Estimates, from a fitted model

For each compound: ML-estimated static dielectric constant; ML-estimated volume per atom [Å³]; ML-estimated Debye temperature θ_D [K]; ML-estimated formation enthalpy [eV/atom]
Mn3Na3SmAs4: 17.2, 21.8, 250, -0.72
Ag9Ta3MgTe12Se: 8.6, 30.2, 130, -0.31
Ba2NbInMo0.02Se0.1818O5.8782: 34.5, 14.44, 430, -2.89
NdYO3: 21.9, 14.72, 450, -3.84
Fe2SO4: 8.2, 12.40, 410, -1.48
BiAg3O8P2: 16.8, 13.35, 270, -1.61
VLuSr2O6: 20.3, 13.58, 430, -3.27
AlSiAgO4: 6.2, 13.52, 400, -2.62